# Learned estimates of DFT results for materials that may not exist

Cs2NaMoCl6 (space group Fm-3m) by ML-r²SCAN+U+rVV10 → formation enthalpy -1.94 eV/atom